Surrogate-model predictions

ML-r2SCAN+rVV10 gives monoclinic TaSb2 (20-1) on a tetragonal Cu2HgSiTe4 (110) substrate (remark: this method failed a lab check: work of separation) a W_sep of 0.74 J m⁻².
ML-r2SCAN+rVV10 gives body-centered cubic K (110) on a W5Si3-type V5Si3 (110) substrate a W_sep of 1.15 J m⁻².
ML-r2SCAN+rVV10 predicts that tetragonal BaO2 (110) on a β-ThCl4 (001) substrate has a W_sep of 0.65 J m⁻².
ML-r2SCAN+rVV10 predicts that In (101) bonded to O-terminated PdCoO2 (0001) (remark: this method has passed no lab check, and failed one on pairs that react) has a W_sep of 2.75 J m⁻².
ML-r2SCAN+rVV10 predicts that P6/mmm YGa2(10-11) on R-3m RbTmO2(10-11) (remark: this method failed a lab check: work of separation) has a W_sep of 0.73 J m⁻².
ML-r2SCAN+rVV10 predicts that Cmcm Zr3AlN(021) on P63/mmc Tl(10-10) has a W_sep of 2.03 J m⁻².
ML-r2SCAN+rVV10 gives cubic ZrN (100) on an orthorhombic SnS (100) substrate (remark: this method failed a lab check: work of separation) a W_sep of 0.93 J m⁻².
ML-r2SCAN+rVV10 predicts that β-Li3Sb (100) on a cubic SrS (100) substrate has a W_sep of 0.78 J m⁻².